Estimates only: a machine-learned model predicted what each named method would give, and no value below is a calculation or measurement. Some random noise has been added.

Based on ML-predicted HSE, the Eb (neutral pair from neutral constituents, positive = bound) for Ti on Be's site next to interstitial Pd in wurtzite BeO (P63mc) is estimated at 2.1 eV.
For Sn(100)/tugarinovite-structured MoO$_2$($\bar{1}$01) with 10.2 atoms of nitrogen per square nanometre between film and substrate (remark: this method has passed no lab check, and failed one on pairs that react), the relaxed work of adhesion at the ML-predicted r2SCAN+rVV10 level of theory is 0.84 J/m2.
The predicted pair binding energy (neutral pair from neutral constituents, energy cost of separating the pair) for B on Ti's site next to Re on Ti's site in anatase TiO2 (I41/amd), using ML-predicted HSE, is about 1.98 eV.
In ML-predicted HSE, the association energy for neutral pair from neutral constituents (> 0 is attractive) associated with the N-Ru pair (N<sub>As</sub>–Ru<sub>i</sub>) in aluminum arsenide (AlAs) is 1.1 eV.
With ML-predicted r²SCAN, the dopant segregation energy (positive if the dopant prefers the semiconductor interior to every interface site) for one zinc atom in an interstitial position at the interface of Y$_3$Si$_5$ on Ge(100) (remark: an idealized interface) is -2.7 eV.
